KNa3RuO5 (space group C2/m) | ML-r2SCAN | m_h*: 17.3 mₑ
Ag3HfS3Br (space group R3m) | ML-r2SCAN+rVV10 | m_h*: 1.03 mₑ
Li2BaCoO4 (space group I-42m) | ML-r2SCAN+U | m_h*: 5.0 mₑ
CoIn(PO4)2 (space group I-4m2) | ML-r2SCAN+U | m_h*: 3.08 mₑ
La3PaP2N8 (space group P-3m1) | ML-r2SCAN | m_h*: 1.22 mₑ
Sr2GdCu2GaO7 (space group Ima2) | ML-r2SCAN | m_h*: 0.59 mₑ
RbNa3Ag2As2 (space group Pm) | ML-r2SCAN+rVV10 | m_h*: 1.00 mₑ
Ba3CaCo4O12 (space group R32) | ML-r2SCAN+U | m_h*: 4.9 mₑ
AsCO3 (space group R-3m) | ML-r2SCAN+rVV10 | m_h*: 1.33 mₑ
BaAg(SeO4)2 (space group P-1) | ML-r2SCAN | m_h*: 6.7 mₑ
C5H7N3OS2 (space group P-1) | ML-r2SCAN+rVV10 | m_h*: 5.8 mₑ
C10H26Co3Sb4O20P4 (space group P-1) | ML-r2SCAN+U+rVV10 | m_h*: 19.2 mₑ
SrCo2(PO4)2·2H2O (space group C2/m) | ML-r2SCAN+U | m_h*: 10.5 mₑ
MnWF6 (space group R-3) | ML-r2SCAN+U | m_h*: 10.4 mₑ
Ca4MgS5 (space group R3m) | ML-r2SCAN+rVV10, without spin-orbit coupling, averaged at 300 K, over all directions | avg. m_h*: 1.45 mₑ
NaCeO2 (space group R-3m) | ML-r2SCAN+U | m_h*: 30.4 mₑ
CsNaPtBr6 (space group P312) | ML-r2SCAN+rVV10 | m_h*: 9.8 mₑ
InGe3N5 (space group Cmmm) | ML-r2SCAN | m_h*: 1.28 mₑ
Fr2AsBr5 (space group I4mm) | ML-r2SCAN+rVV10 | m_h*: 2.30 mₑ
Rh2S2BrI (space group Cm) | ML-r2SCAN+rVV10 | m_h*: 1.38 mₑ
Mn3VBr8 (space group R-3m) | ML-r2SCAN+U+rVV10 | m_h*: 6.3 mₑ
Si2Te3 (silicon telluride) (space group C2/c) | ML-r2SCAN | m_h*: 1.18 mₑ
Ag2HgGeSe2S2 (space group C2) | ML-r2SCAN+rVV10 | m_h*: 0.90 mₑ
Mo16S31 (space group R3m) | ML-r2SCAN+rVV10 | m_h*: 1.77 mₑ